Machine-learning estimates, not calculations

compound  functional  remark  work of separation [J m⁻²]
MgAg(110)/NbTe4(100) interface  estimated r2SCAN+rVV10  -  0.98
Hf2Te(001)/CuCl(100) interface  estimated r2SCAN+rVV10  this method failed a lab check: work of separation  0.97